Estimates for ideal, clean interfaces

- hexagonal Hf (101̄1) on a hexagonal InN (101̄0) substrate: estimated r2SCAN+rVV10 (remark: this method failed a lab check: work of separation) work of separation 3.9 J/m²